Machine-learning estimates, not calculations

film of PaIr₃(100) [Pm-3m] on YGe(001) [Cmcm] / estimated r2SCAN+rVV10 / work of separation 3.9 J/m²